ML estimates (not first-principles results)

We ran ML-r²SCAN with spin–orbit coupling on YTa3N6 in P21/m and found that its valence-band linear Rashba/Dresselhaus spin-splitting coefficient is 0.0000 eV Å.
When Fm-3m K2Se(110) on P63/mmc MoS2(0001) is calculated with ML-r²SCAN+rVV10, the interface dipole potential is -0.90 eV.